ML-r²SCAN+U predicts that BiNiSbO6 (space group P42nm) (at 300 K) has a lattice thermal conductivity κl in the absence of isotopic disorder of 15.7 W m-1 K-1.
ML-r²SCAN gives K2LiLuSb2 (space group Ibam) (temperature: 300) an average lattice thermal conductivity κL at 300 K without isotope scattering (Boltzmann transport equation, r2SCAN) of 1.57 W m-1 K-1.